Estimated by a model fitted to DFT

ML-predicted r2SCAN+rVV10 gives a film of Ti3AlN(100) on Cu15Si4(100) a work of separation of 3.11 J/m².

ML-predicted r2SCAN+rVV10 predicts that a film of HfB2(10-11) on SrS(100) (remark: this method failed a lab check: work of separation) has a work of separation of 0.98 J/m².

ML-predicted r2SCAN+rVV10 predicts that the Ni(111)/FeB-structured ZrSi(210) interface (remark: this method has passed no lab check, and failed one on pairs that react) has a work of separation of 3.85 J/m².

ML-predicted r2SCAN+rVV10 predicts that a film of NbIr(100) on Al(100) has a work of separation of 5.11 J/m².

ML-predicted r2SCAN+rVV10 gives a film of CaF2(110) on Na2Se(110) a work of separation of 0.58 J/m².

ML-predicted r2SCAN+rVV10 gives a film of PdCoO2(01-12) on LaS(100) a work of separation of 2.57 J/m².

ML-predicted r2SCAN+rVV10 predicts that a film of ZnTe(100) on CsAu(100) has a work of separation of 1.19 J/m².

ML-predicted r2SCAN+rVV10 predicts that a film of CoGe2(110) on AlAs(110) (remark: this method failed a lab check: work of separation) has a work of separation of 1.46 J/m².

ML-predicted r2SCAN+rVV10 gives a film of TiTc(110) on HfTe2(0001) a work of separation of 1.42 J/m².

ML-predicted r2SCAN+rVV10 gives a film of LaH2(110) on tetragonal YSi2(101) a work of separation of 1.49 J/m².

ML-predicted r2SCAN+rVV10 gives a film of RuB2(110) on CoSn2(100) a work of separation of 1.81 J/m².

ML-predicted r2SCAN+rVV10 gives a film of Al(110) on SrNb4O6(001) a work of separation of 1.52 J/m².